Estimates for ideal, clean interfaces

formula	functional	work of separation per unit area [J/m^2]
thallium bismuth telluride (10-14) [R-3m] on an YNiSb(100) [F-43m] substrate	surrogate r2SCAN+rVV10	1.6
F-43m CdTe(111)B on P21 Te2O5(100)	surrogate r2SCAN+rVV10	1